Crystal; Symmetry; System; Method; Remark; Result
amorphous Zr0.45Mo0.25N0.3 (density 3.017 g/cm³); -; -; ML-r2SCAN+rVV10; a learned potential made the glass; Young's modulus 228 GPa
Zn2In2Ga2SiGeN8; P-1, No. 2; at 300 K; ML-r2SCAN meta-GGA; -; isotopically pure lattice thermal conductivity 36 W/(m K)
TaNi3(010) on top of ZnAl2O4(111); -; -; ML-r2SCAN+rVV10 with HSE06 band edges; this method failed a lab check; electron barrier 2.0 eV
FrSO2F; P2_1/m, No. 11; -; ML-r2SCAN meta-GGA; -; electron effective mass 2.5 electron masses
Be8TeSeO14; P-1, No. 2; -; ML-r2SCAN meta-GGA; -; hole mass 4 m_e
Ba2LiAs3O9·4H2O; P-1, No. 2; -; ML-r2SCAN meta-GGA; -; formation energy -1.6 eV per atom
Ta2Ni/Si(110) interface; -; -; ML-r2SCAN with HSE06 band edges; this method failed a lab check; electron barrier 0.5 eV
AgBiGe2Se6; Pmmn; -; ML-HSE06 hybrid DFT; -; electronic permittivity 7.8
CrBe4Al; P6_3mc, No. 186; (21-30) facet; ML-RPBE; -; adsorption energy of H by RPBE -0.6 eV
amorphous Ta87Ni13; -; -; ML-r2SCAN meta-GGA; a learned potential made the glass; formation energy 0.1 eV/atom
ZnN4H8Cl2; C2/m; (110) surface, from the bulk band edges; ML-HSE06 hybrid DFT; -; ionization energy 7.6 eV
amorphous Ni75Zr15Fe10; -; -; ML-r2SCAN meta-GGA; a learned potential made the glass; formation energy -0.1 eV/atom
AgInS2 (silver indium disulfide); R-3m, No. 166; native S interstitial, in the growth that favours it most; ML-r2SCAN+rVV10 with HSE06 band edges; further charges may be stable; formation energy with Fermi level in mid gap 1.2 eV
Na2Se (disodium selenide); Fm-3m, No. 225; vanadium incorporated on the Na sublattice, in the growth that favours it most; ML-r2SCAN+rVV10 with HSE06 band edges; further charges may be stable; formation energy with Fermi level in mid gap 0.9 eV
Mg2Zr5Sc2Zn4Au; F-43m, No. 216; -; ML-DFT (PBEsol); -; phonon-limited resistivity at 300 K 152 μΩ cm
SiGe (87.5% Ge)–AlGaAs (68.75% Al) heterointerface, coherently strained to (001)-oriented Zn0.125Cd0.875Se; -; -; ML-HSE06 + SOC; this method failed a lab check; electron barrier from the first layer into the second 0.5 eV
Ni2Gd6O13; C2/m; -; ML-GW (G0W0 from r2SCAN+U); -; predicted band gap 2.5 eV
SrCa3Pt2; Pmc21; -; ML-r2SCAN meta-GGA; -; shear modulus 18 GPa
HfAsSe; P4/nmm; -; ML-HSE06 hybrid DFT; -; predicted band gap 0.0 eV
LiBr(100) covered by BiGaO3(001); -; -; ML-r2SCAN+rVV10 with HSE06 band edges; -; valence offset (film less substrate) -0.3 eV
ScZrN; Imma, No. 74; -; ML-r2SCAN meta-GGA; -; plasma frequency 3.0 eV
Sr8Zn7Cu5PPdAu2; P-3m1, No. 164; -; ML-r2SCAN meta-GGA; -; predicted band gap 0.0 eV
SrCa(CO3)2; P2_1/m, No. 11; -; ML-r2SCAN meta-GGA; without LO-TO splitting; highest zone-center phonon 1533 cm⁻¹
Pnma YScO3(100) on P42/mnm ZnF2(110); -; -; ML-r2SCAN+rVV10; this method failed a lab check; work of separation 1.8 J/m²